Approximate values: calculated results with some random noise added.

Evaluating the energy of segregation to the interface from within In₀.₂₅Ga₀.₇₅N for the Fe-on-Ga or Fe-on-In substitutional defect at the interface of In₀.₂₅Ga₀.₇₅N on (0001) GaN (2.85×10¹⁴ cm⁻²) (remark: a nearly equal site gives another shift) with approximate DFT-r2SCAN gives about -0.1 eV.
If approximate DFT-r2SCAN is used for an interstitial fluorine impurity at the film-substrate interface of Si₀.₅Ge₀.₅ on Si(111) (0.65×10¹⁴ cm⁻²) (remark: the alloy is an ordered stand-in), the resulting energy change on moving the impurity from bulk silicon to the interface is about 0.0 eV.
Approximate DFT-HSE06 predicts the energy of segregation to the interface from within Si₀.₅Ge₀.₅ for an interstitial hydrogen impurity at the film-substrate interface of Si₀.₅Ge₀.₅ on Si(001) (1.69×10¹⁴ cm⁻²) (remark: the alloy is an ordered stand-in) to be -0.19 eV.
The value we adopt for the approximate DFT-r2SCAN energy of segregation to the interface from within In₀.₅Ga₀.₅P of Be in place of Ga or In at the interface of In0.5Ga0.5P on GaAs(001) (0.78×10¹⁴ per cm²) is about -0.14 eV.
For reference, the approximate DFT-r2SCAN energy of segregation to the interface from within In₀.₅Ga₀.₅P for the Mn-on-Ga or Mn-on-In substitutional defect at the interface of In₀.₅Ga₀.₅P on (001) GaAs (1.56×10¹⁴ cm⁻²) is about 0.0 eV.
The approximate DFT-r2SCAN result for the energy change on moving the impurity from bulk germanium to the interface of silicon occupying the germanium site at the interface of GaAs grown on (110)-oriented germanium (0.73×10¹⁴ cm⁻²) is -0.10 eV.
Using approximate DFT-HSE06, we find that the energy of segregation to the interface from within In₀.₅Al₀.₅As for Si in place of Al, Ga or In at the interface of In0.5Al0.5As on In0.5Ga0.5As(001) (1.44×10¹⁴ per cm²) is -0.2 eV.
Method: approximate DFT-r2SCAN; property: energy change on moving the impurity from bulk germanium to the interface; structure: B_Ge or B_Si at the Ge/Si₀.₂₅Ge₀.₇₅(001) heterointerface (0.79×10¹⁴ cm⁻²) (remark: the alloy is an ordered stand-in); value: -0.03 eV.
Property: energy of segregation to the interface from within In₀.₅Ga₀.₅P; system: substitutional B on the Al, Ga or In site at the In₀.₅Al₀.₅P/In₀.₅Ga₀.₅P(001) heterointerface (0.78×10¹⁴ cm⁻²); approximate DFT-r2SCAN value: -0.02 eV.
What does approximate DFT-r2SCAN give for the energy of segregation to the interface from within Al₀.₂₅Ga₀.₇₅As of the Ge-on-Al or Ge-on-Ga substitutional defect at the interface of Al₀.₂₅Ga₀.₇₅As on (001) GaAs (1.56×10¹⁴ cm⁻²)? about 0.1 eV.
Q: What is the approximate DFT-HSE06 energy of segregation to the interface from within Si₀.₅Ge₀.₅ for Al in place of Ge or Si at the interface of Si0.5Ge0.5 on Si(110) (1.19×10¹⁴ per cm²) (remark: the alloy is an ordered stand-in)? A: 0.0 eV.
Approximate DFT-HSE06 | an interstitial hydrogen impurity at the film-substrate interface of Si₀.₇₅Ge₀.₂₅ on Si(110) (1.19×10¹⁴ cm⁻²) (remark: the alloy is an ordered stand-in) | energy of segregation to the interface from within Si₀.₇₅Ge₀.₂₅ | about -0.01 eV
When the Be-on-Al or Be-on-Ga substitutional defect at the interface of AlAs on (001) GaAs (1.56×10¹⁴ cm⁻²) is treated with approximate DFT-HSE06, the energy of segregation to the interface from within AlAs is about -0.3 eV.
According to approximate DFT-HSE06, the energy change on moving the impurity from bulk silicon to the interface for Se incorporated on Ge or Si sites at the boundary between the Ge layer and the underlying Si(110) (1.59×10¹⁴ cm⁻²) equals -0.2 eV.
The value we adopt for the approximate DFT-r2SCAN energy change on moving the impurity from bulk germanium to the interface of Pb incorporated on Ge or Si sites at the boundary between the Ge layer and the underlying Si(001) (1.69×10¹⁴ cm⁻²) is about 0.03 eV.
For interfacial As-site Bi in the In₀.₅Al₀.₅As/In₀.₅Ga₀.₅As(001) heterostructure (1.44×10¹⁴ cm⁻²), we find the approximate DFT-r2SCAN energy of segregation to the interface from within In₀.₅Ga₀.₅As to be about -0.07 eV.
Within approximate DFT-r2SCAN, the energy of segregation to the interface from within GaSb for P in place of Sb at the interface of InAs on GaSb(001) (1.33×10¹⁴ per cm²) comes to -0.07 eV.
